ML estimates for materials that may not exist (not calculations):

Calculations on Ca$_3$Mn$_5$In$_7$As$_4$Rh (space group No. 65) with ML-DFT-r2SCAN yield an E$_{coh}$ of 3.35 eV per atom.
With ML-DFT-r2SCAN, we obtain for Y2Ru2BiSb (space group Pm) an E$_{coh}$ of 4.92 eV per atom.
With ML-r²SCAN+rVV10, we obtain for BiMg$_2$AlTe$_2$ (space group No. 156) an E$_{coh}$ of 3.08 eV per atom.
Calculations on Sc$_6$AlSb$_2$S$_3$ (space group No. 12) with ML-DFT-r2SCAN yield an E$_{coh}$ of 4.91 eV per atom.
With ML-DFT-r2SCAN, we obtain for Ba$_3$Ag$_4$Rh$_2$ (space group No. 12) an E$_{coh}$ of 3.34 eV per atom.
Calculations on AsP (space group No. 10) with ML-r²SCAN+rVV10 yield an E$_{coh}$ of 3.28 eV per atom.
With ML-DFT-r2SCAN, we obtain for Sb$_5$Cl$_3$O$_5$F$_2$ (space group No. 62) an E$_{coh}$ of 3.67 eV per atom.
Calculations on HfSi$_2$Sn$_3$ (space group No. 38) with ML-DFT-r2SCAN yield an E$_{coh}$ of 4.25 eV per atom.
With ML-r²SCAN+rVV10, we obtain for SbThSe$_4$ (space group No. 147) an E$_{coh}$ of 4.38 eV per atom.
Calculations on NBi (space group No. 62) with ML-r²SCAN+rVV10 yield an E$_{coh}$ of 3.48 eV per atom.
Calculations on LiCd2(SeO3)2(OH) (space group P21/c) with ML-DFT-r2SCAN yield an E$_{coh}$ of 3.65 eV per atom.
Calculations on NaSc3TeW6Se8 (space group No. 35) with ML-DFT-r2SCAN yield an E$_{coh}$ of 5.33 eV per atom.
Calculations on Ba$_{16}$V$_{15}$O$_{48}$ (space group No. 127) with ML-DFT-r2SCAN yield an E$_{coh}$ of 6.02 eV per atom.
Calculations on Ba$_2$Li$_2$Ti$_8$Mn$_2$H$_{13}$ (space group No. 162) with ML-DFT-r2SCAN yield an E$_{coh}$ of 3.44 eV per atom.
With ML-r²SCAN+rVV10, we obtain for SnCl$_4$ (space group No. 14) an E$_{coh}$ of 2.93 eV per atom.
Calculations on In$_8$As$_7$N (space group No. 216) with ML-r²SCAN+rVV10 yield an E$_{coh}$ of 3.15 eV per atom.
With ML-r²SCAN+rVV10, we obtain for PtZrSe3 (space group P2) an E$_{coh}$ of 5.11 eV per atom.
Calculations on SrNbVO$_6$ (space group No. 14) with ML-DFT-r2SCAN yield an E$_{coh}$ of 6.31 eV per atom.
Calculations on HfMn$_2$TeAs$_2$ (space group No. 51) with ML-DFT-r2SCAN yield an E$_{coh}$ of 4.16 eV per atom.
With ML-r²SCAN+rVV10, we obtain for C$_{15}$H$_{19}$BrN$_2$OS (space group No. 2) an E$_{coh}$ of 4.66 eV per atom.
With ML-r²SCAN+rVV10, we obtain for GaC (space group No. 160) an E$_{coh}$ of 5.27 eV per atom.
With ML-r²SCAN+rVV10, we obtain for AgInZrTe4 (space group Cm) an E$_{coh}$ of 3.64 eV per atom.
Calculations on C$_{14}$H$_{12}$O$_{10}$Pb$_2$Se$_2$ (space group No. 14) with ML-r²SCAN+rVV10 yield an E$_{coh}$ of 4.92 eV per atom.
With ML-r²SCAN+rVV10, we obtain for Y2ZnNiS5 (space group R3m) an E$_{coh}$ of 4.97 eV per atom.
Calculations on Ti$_6$Si$_5$In (space group No. 146) with ML-DFT-r2SCAN yield an E$_{coh}$ of 5.11 eV per atom.
With ML-DFT-r2SCAN, we obtain for Mg$_2$Ga$_7$Ag$_7$SnPd$_{45}$ (space group No. 74) an E$_{coh}$ of 4.05 eV per atom.
Calculations on InScWN2 (space group C2/m) with ML-DFT-r2SCAN yield an E$_{coh}$ of 5.79 eV per atom.
With ML-r²SCAN+rVV10, we obtain for AlZr$_3$N$_4$ (space group No. 221) an E$_{coh}$ of 6.79 eV per atom.
With ML-DFT-r2SCAN, we obtain for Mg$_3$N$_2$ (space group No. 164) an E$_{coh}$ of 3.73 eV per atom.
With ML-DFT-r2SCAN, we obtain for Ti$_5$B$_2$Te$_2$ (space group No. 64) an E$_{coh}$ of 5.20 eV per atom.
With ML-DFT-r2SCAN, we obtain for MgNb$_2$Rh$_3$ (space group No. 123) an E$_{coh}$ of 5.63 eV per atom.
With ML-r²SCAN+rVV10, we obtain for Ho4ICl3O4 (space group Pmc21) an E$_{coh}$ of 6.30 eV per atom.